Rough figures, taken from calculations and perturbed at random

wurtzite GaN, Fe_Ga–In_Ga pair by approximate DFT-HSE06 → pair binding energy (> 0 is attractive) for neutral pair from neutral constituents 0.45 eV
HfO2 (Pca21), Sc on Hf's site next to interstitial H by approximate DFT-HSE06 → pair binding energy (> 0 is attractive) for Sc_Hf⁻¹ + H_i⁺¹ -> (Sc_Hf-H_i)⁰ 0.14 eV